Throughout this document, values are a machine-learned model's estimates of what the named functional would produce, not calculations or measurements. Some random noise has been added.

For the Ni_i defect at an interface site in the Cr3Si (A15)/Si(001) stack (remark: an idealized interface), the segregation energy per atom (most stable interface position minus a position inside the semiconductor) expected from ML-estimated r2SCAN is -2.1 eV.
Entry for the 1NN complex of a vacancy on the Si sublattice with Bi substituting for Ge in SiGe (remark: all defects neutral): ML-estimated HSE06 defect-pair binding energy = about 2.1 eV.
Applied to the nearest-neighbour configuration of the Bi-on-Ge substitution and a single Na atom replacing Ge in SiGe, ordered as zinc blende (the real alloy is random), ML-estimated HSE06 gives the binding energy (energy released when two neutral defects form a neutral pair) as 2.11 eV.
Applied to monolayer MoSe2 with an added Ag atom on top of the layer sitting right next to the In_Mo substitutional defect, ML-estimated HSE06 gives the neutral-state binding energy as about 1.8 eV.
[ML-estimated HSE06] The defect-pair binding energy for the C-on-O substitution with the Mn_Ga substitutional defect as its nearest neighbour in Ga2O3 (C2/m) (remark: all defects neutral) is 1.16 eV.
Using ML-estimated r2SCAN+rVV10, we find that the work of adhesion (energy per area to part the interface into relaxed surfaces, leaving the impurity where the energy is lower) for TiAl(101)/Al-ended V2AlC(0001) (211 MAX structure) with 2.0 F atoms per square nanometre between film and substrate (remark: this method has passed no lab check, and failed one on pairs that react) is 2.3 J/m2.
We report the ML-estimated r2SCAN+rVV10 relaxed separation work (lower of the values for leaving the impurity on the film or on the substrate) for the Cr(110)/NbB(111) (CrB structure) junction incorporating an amount of F equivalent to 0.80 ML (remark: this method has passed no lab check, and failed one on pairs that react) as 1.2 J/m2.
For the defect-pair binding energy of Cl occupying one Ge site next to one As atom in place of a host Ge atom in Ge (Fd-3m) (remark: all defects neutral), ML-estimated HSE06 yields about 1.4 eV.
For Na occupying one Ge site with Sr substituting for Ge as its nearest neighbour in SiGe, ordered as zinc blende (the real alloy is random), the defect binding energy (pair and separate parts all uncharged, positive means bound) expected from ML-estimated HSE06 is 2.8 eV.
